Surrogate-model predictions

formula & theory & remark & W_sep [J/m^2] \\
\hline
Ga₂O₃ (0001) (corundum type) with a Rh (111) overlayer & surrogate r²SCAN+rVV10 & this method failed a lab check: a work of adhesion's change between two substrates & 1.5 \\
Fd-3m LaRh2(100) on Pm-3n Nb3Te(100) & surrogate r²SCAN+rVV10 & - & 4.3 \\
calcium hexaboride-structured YB₆ (111) with an Au (111) overlayer & surrogate r²SCAN+rVV10 & this method has passed no lab check, and failed one on pairs that react & 1.5 \\
FeSi (110)/ZnWO₄ (111) & surrogate r²SCAN+rVV10 & - & 1.1 \\
cubic C (111)/Sr₄P₂O (101) & surrogate r²SCAN+rVV10 & - & 0.6 \\
NbAs₂ (101̄)/BAsO₄ (100) & surrogate r²SCAN+rVV10 & this method failed a lab check: work of separation & 0.4 \\
FeCo (110)/ZrIr₃ (111) & surrogate r²SCAN+rVV10 & - & 4.5 \\
P63/mmc TaS2(0001) on Cmce Ga(100) & surrogate r²SCAN+rVV10 & - & 0.8 \\
SrHg (111)/B₆O (0001) & surrogate r²SCAN+rVV10 & this method failed a lab check: work of separation & 3 \\
LiNbO₂ (0001)/NiTiO₃ (0001) & surrogate r²SCAN+rVV10 & - & 2.2 \\
R-3m Sb(0001) on I4/mmm MoSi2(001) & surrogate r²SCAN+rVV10 & - & 1 \\
I4/mmm Bi2O2Se(112) on Pnma BaI2(101) & surrogate r²SCAN+rVV10 & - & 0.6 \\
P63/mmc Mo2GaC(10-10) on Pm-3m MgAu(110) & surrogate r²SCAN+rVV10 & - & 1.5 \\
PdHg (110)/LiCoO₂ (101̄4) & surrogate r²SCAN+rVV10 & this method failed a lab check: work of separation & 0.9 \\
rutile-structured MgF₂ (101) with a W (110) overlayer & surrogate r²SCAN+rVV10 & this method failed a lab check: a work of adhesion's change between two substrates & 0.8 \\
P42/mnm RuO2(100) on I4/mmm La2O2Te(103) & surrogate r²SCAN+rVV10 & this method failed a lab check: work of separation & 1.5 \\
1T'-MoTe₂ (001)/ZrIr₃ (110) & surrogate r²SCAN+rVV10 & - & 2 \\
ThN (100)/UO₃ (100) & surrogate r²SCAN+rVV10 & this method failed a lab check: work of separation & 2.7 \\
ZrS (001)/HfB₁₂ (100) & surrogate r²SCAN+rVV10 & - & 2.2 \\
HoMg (110)/Sr₂B₂O₅ (001) & surrogate r²SCAN+rVV10 & this method failed a lab check: work of separation & 1.4 \\
ScB₂ (112̄0)/Er (101̄0) & surrogate r²SCAN+rVV10 & - & 3.8 \\
TaP (101)/AuZn (100) & surrogate r²SCAN+rVV10 & - & 2.6 \\
Cs₂HgO₂ (001)/cubic CuI (110) & surrogate r²SCAN+rVV10 & - & 0.2 \\
Pb (111)/KDyS₂ (101̄1) & surrogate r²SCAN+rVV10 & this method failed a lab check: work of separation & 0.5 \\
Pt₂Si₃ (101̄0)/hexagonal ZnS (101̄0) & surrogate r²SCAN+rVV10 & this method failed a lab check: work of separation & 1.1 \\
Sr₄As₂O (001)/WO₃ (001) & surrogate r²SCAN+rVV10 & - & 0.7 \\
Cu₂HgSiS₄ (010)/ZnGeN₂ (100) & surrogate r²SCAN+rVV10 & - & 0.9 \\
CoGa (111)/Ti₂AlN (0001) & surrogate r²SCAN+rVV10 & - & 5.1 \\
CuAl₂ (110)/Cu (111) & surrogate r²SCAN+rVV10 & - & 2.9 \\
ZnGeP₂ (101)/GaP (110) & surrogate r²SCAN+rVV10 & - & 0.9 \\
P4/mcc NbTe4(111) on P63/m PrBr3(10-10) & surrogate r²SCAN+rVV10 & this method failed a lab check: work of separation & 0.2 \\
AlB₂ (101̄2)/PrMg (100) & surrogate r²SCAN+rVV10 & - & 3.2 \\